ML-r²SCAN predicts that the CsY₂Hf₃N₆ (101̄3) surface (P3̄m1, no. 164) has a WF of 2.08 eV. ML-r²SCAN gives the crystalline MoScN₂/hafnium silicate interface (remark: a learned potential made the glass) an unrelaxed work of separation of 1.25 J/m^2.